# Estimates from a network trained on simulations (not calculations)

With ML-r²SCAN, we obtain for tetragonal Au3Pd32Ni6Se26(111) surface [P-4m2] a work function φ of 5.01 eV.
Calculations on cubic thorium(IV) phosphide(110) surface [Pm-3m] with ML-r²SCAN yield a work function φ of 3.99 eV.